Machine-learning estimates, not calculations

gallium(III) antimonide, Ca_Ga-Hf_Ga pair by estimated hybrid DFT (HSE06) -> binding energy (positive if they attract) (Fermi level at the conduction band's bottom) 0.24 eV
molybdenite (moly disulfide) (space group P6_3/mmc), defect pair of a substitutional Re impurity at the Mo site and vanadium in an interstitial position by ML-predicted hybrid DFT (HSE06) -> binding energy (positive if they attract) (Re_Mo(0) + vanadium_i(0) → Re_Mo–vanadium_i(0)) 0.59 eV
α-Al2O3 (space group R-3c), Hf on Al's site next to interstitial Cu by surrogate hybrid DFT (HSE06) -> binding energy (positive if they attract) (Hf_Al(0) + Cu_i(+1) → Hf_Al–Cu_i(+1)) 0.75 eV
anatase (titanium(IV) oxide), Sc_Ti-Sc_Ti pair by estimated hybrid DFT (HSE06) -> binding energy (positive if they attract) (Fermi level at the conduction band's bottom) -0.16 eV
4H-carborundum, defect pair of a C-on-Si antisite and a substitutional vanadium impurity at the C site by surrogate hybrid DFT (HSE06) -> binding energy (positive if they attract) (C_Si(0) + vanadium_C(-1) → C_Si–vanadium_C(-1)) 2.16 eV
quartz (silicon(IV) oxide) (space group P3_221), F_O-Na_i pair by ML-estimated hybrid DFT (HSE06) -> binding energy (positive if they attract) (F_O(-1) + Na_i(+1) → F_O–Na_i(0)) 1.71 eV
rutile germanium(IV) oxide (space group P4_2/mnm), B_Ge-H_i pair by ML-hybrid DFT (HSE06) -> binding energy (positive if they attract) (B_Ge(0) + H_i(+1) → B_Ge–H_i(+1)) 0.7 eV
InGaZnO4 (space group P2/m), Ga on Zn's site next to Mg on Ga's site, an ordered alloy by estimated hybrid DFT (HSE06) -> binding energy (positive if they attract) (Fermi level at the valence band's top) 0.01 eV
ferroelectric orthorhombic hafnium(IV) oxide, P_O-Y_Hf pair by ML-hybrid DFT (HSE06) -> binding energy (positive if they attract) (P_O(+5) + Y_Hf(-1) → P_O–Y_Hf(+4)) 1.11 eV
germanium, N_Ge-Te_Ge pair by surrogate hybrid DFT (HSE06) -> binding energy (positive if they attract) (N_Ge(-1) + Te_Ge(+2) → N_Ge–Te_Ge(+1)) 1.77 eV
gallium monophosphide, V_P-Cu_i pair by ML-hybrid DFT (HSE06) -> binding energy (positive if they attract) (Fermi level at mid-gap) 1.44 eV
zircon-type hafnium(IV) silicate, V_Hf-Na_i pair by ML-estimated hybrid DFT (HSE06) -> binding energy (positive if they attract) (v_Hf(-2) + Na_i(+1) → v_Hf–Na_i(-1)) 3.25 eV
magnesium monoxide, Li_Mg-Cu_i pair by estimated hybrid DFT (HSE06) -> binding energy (positive if they attract) (Fermi level at the conduction band's bottom) -0.02 eV
gallium mononitride, Al_Ga-La_Ga pair by surrogate hybrid DFT (HSE06) -> binding energy (positive if they attract) (Fermi level at the valence band's top) 0.1 eV
monoclinic gallium sesquioxide, Ti_Ga-Ga_i pair by ML-predicted hybrid DFT (HSE06) -> binding energy (positive if they attract) (Fermi level at the host's own trapped hole's level) -0.92 eV
monoclinic zirconium(IV) oxide (space group P2_1/c), C_O-Na_i pair by ML-predicted hybrid DFT (HSE06) -> binding energy (positive if they attract) (between neutral defects) 2.58 eV